# ML estimates for materials that may not exist

amorphous H-B-N-C (26 at.% B, 19 at.% N and 7 at.% C, balance H, density 2.335 g/cm³) by ML-r2SCAN+rVV10 (remark: a learned potential made the glass) => tensile modulus 275 GPa
amorphous As<sub>0.24</sub>Sb<sub>0.27</sub>P<sub>0.11</sub>Te<sub>0.38</sub> by ML-r2SCAN+rVV10 (remark: a learned potential made the glass) => tensile modulus 24.2 GPa
amorphous Fe<sub>0.47</sub>Ga<sub>0.32</sub>Ta<sub>0.12</sub>Co<sub>0.09</sub> by ML-r2SCAN (remark: a learned potential made the glass; the modulus is about 15% above a fully relaxed glass's) => tensile modulus 127 GPa
amorphous Zr<sub>0.67</sub>La<sub>0.28</sub>Ta<sub>0.05</sub>O<sub>1.885</sub> by ML-r2SCAN+rVV10 (remark: a learned potential made the glass) => tensile modulus 116 GPa
amorphous Zr49Si39Hf7Ta5 oxide by ML-r2SCAN+rVV10 (remark: a learned potential made the glass) => tensile modulus 99 GPa
amorphous Al71W29 oxynitride with 50% N by ML-r2SCAN+rVV10 (remark: a learned potential made the glass) => tensile modulus 160 GPa
amorphous Pb<sub>0.47</sub>Si<sub>0.35</sub>Ta<sub>0.18</sub>O<sub>1.62</sub> by ML-r2SCAN+rVV10 (remark: a learned potential made the glass) => tensile modulus 45.4 GPa
amorphous As<sub>0.2</sub>Sb<sub>0.24</sub>Se<sub>0.56</sub> by ML-r2SCAN+rVV10 (remark: a learned potential made the glass) => tensile modulus 17.6 GPa